Estimates, from a fitted model

Update: CoCr2WPtO8 ML-estimated band gap is 0.73 eV.
material=LiNbB2O6, property=ML-estimated linear expansion coefficient, value=16 10⁻⁶/K